Surrogate-model predictions for known or invented materials (not simulated directly).

Task: estimate the ML-r²SCAN result for Mn2OS in Pmmn.
Answer: hydrostatic bulk modulus 81 GPa